Machine-learning estimates, not calculations

crystal & method & work of interfacial separation [J m-2] \\
\hline
Pnnm Pd2B(010) on Fddd TiSi2(111) & ML-r2SCAN+rVV10 & 2.76 \\
P63/mmc Ti2GaN(0001) on Pm-3m YPd3(110) & ML-r2SCAN+rVV10 & 4.5 \\
Pm-3m BaMoO3(111) on P4/mmm TiAl(101) & ML-r2SCAN+rVV10 & 3.33 \\
Pd(110) on top of Ta$_{2}$Te$_{3}$(20$\bar{1}$) & ML-r2SCAN+rVV10 & 1.64 \\